Surrogate-model predictions

When a film of MAX-phase Ti2GaN (10-11) on CsCl-type TbMg (111) is calculated with estimated r2SCAN+rVV10, the work of separation is 2.39 J/m².
We ran estimated r2SCAN+rVV10 on a film of trigonal TiSe2 (0001) on rutile-type IrO2 (100) and found that its work of separation is 0.47 J/m².
When a film of cubic TmMg (110) on hexagonal MoS2 (0001) is calculated with estimated r2SCAN+rVV10 (remark: this method failed a lab check: work of separation), the work of separation is 1.58 J/m².
We ran estimated r2SCAN+rVV10 on a film of trigonal Ge2As2Te5 (0001) on hexagonal SrCuAs (0001) and found that its work of separation is 0.94 J/m².
We ran estimated r2SCAN+rVV10 on P6/mmm AlB2(0001) on Fm-3m LaSe(100) and found that its work of separation is 2.29 J/m².
When a film of TiSi2 (021) (Cmcm) on bct In (001) is calculated with estimated r2SCAN+rVV10, the work of separation is 1.42 J/m².
We ran estimated r2SCAN+rVV10 on a film of hexagonal NbN (10-10) on hexagonal Zr5Ge3 (10-10) and found that its work of separation is 3.53 J/m².
When Pm-3m ScPd3(110) on Pm-3n V3Sb(110) is calculated with estimated r2SCAN+rVV10, the work of separation is 4.83 J/m².
We ran estimated r2SCAN+rVV10 on F-43m CdSe(110) on Fm-3m RbH(100) and found that its work of separation is 0.56 J/m².
We ran estimated r2SCAN+rVV10 on a film of hexagonal Nb4AlC3 (0001) on trigonal Si3N4 (10-10) (remark: this method failed a lab check: work of separation) and found that its work of separation is 3.24 J/m².
We ran estimated r2SCAN+rVV10 on a film of tetragonal TiAl (110) on hexagonal AuSn (10-10) and found that its work of separation is 2.25 J/m².
When P63/mmc MoS2(0001) on R-3 NiTiO3(0001) is calculated with estimated r2SCAN+rVV10, the work of separation is 0.64 J/m².
When a film of α-Co2Si (001) on tetragonal Ta5Si3 (110) is calculated with estimated r2SCAN+rVV10, the work of separation is 4.5 J/m².
We ran estimated r2SCAN+rVV10 on a film of cubic Ir (111) on pyrite-type PdAs2 (111) and found that its work of separation is 3.62 J/m².
We ran estimated r2SCAN+rVV10 on a film of tetragonal CdSiAs2 (110) on cubic CdF2 (111) and found that its work of separation is 0.58 J/m².
When a film of rhombohedral NaInSe2 (10-11) on rhombohedral TlBiS2 (0001) is calculated with estimated r2SCAN+rVV10, the work of separation is 0.49 J/m².
We ran estimated r2SCAN+rVV10 on a film of hexagonal Zr3Al3C5 (0001) on cubic SrCl2 (111) (remark: this method failed a lab check: work of separation) and found that its work of separation is 0.54 J/m².
When Pca21 ZrO2(100) on P-3m1 MgI2(0001) is calculated with estimated r2SCAN+rVV10, the work of separation is 0.28 J/m².
We ran estimated r2SCAN+rVV10 on Pnma Ni2Si(101) on P63/mmc Ti(10-10) and found that its work of separation is 4.65 J/m².
We ran estimated r2SCAN+rVV10 on Al3Sc (111) bonded to V-terminated 211 MAX-structured V2AlC (0001) (remark: this method has passed no lab check, and failed one on pairs that react) and found that its work of separation is 3.92 J/m².
When Pbam Bi2Al4O9(001) on I4/mmm La2O2Te(102) is calculated with estimated r2SCAN+rVV10, the work of separation is 0.77 J/m².
We ran estimated r2SCAN+rVV10 on Pnma Ru2Si(010) on Pm-3m AuZn(110) and found that its work of separation is 3.4 J/m².
When a film of hexagonal PtSb (10-10) on tetragonal BaNb4O6 (001) is calculated with estimated r2SCAN+rVV10, the work of separation is 0.93 J/m².
We ran estimated r2SCAN+rVV10 on a film of sulvanite-type Cu3TaTe4 (110) on cubic perovskite RbGeI3 (110) and found that its work of separation is 0.57 J/m².